Estimates from a network trained on simulations for materials that may not exist (not first-principles results).

Crystal; Symmetry; Method; Remark; Maximum zone-center phonon frequency (no LO-TO splitting) [1/cm]
monoclinic TlBrF; Pm; ML-DFT-r2SCAN; without LO-TO splitting; 348
Rb2TlSb; P213; ML-r2SCAN+rVV10; without LO-TO splitting; 132